| crystal | space group | case | functional | ionization potential [eV] |
|---|---|---|---|---|
| Na2Rh2GeS6 | Cmmm | (110) surface | ML-r2SCAN | 4.63 |
| CaCdSe2 | Pnma | (101) surface | ML-r²SCAN+rVV10 | 5.27 |
| Li6BeBr8 | Fm-3m | (110) surface | ML-r2SCAN | 6.90 |
| NaNiBO3(1 0 0) surface | P213, cubic | - | ML-r²SCAN+U | 5.26 |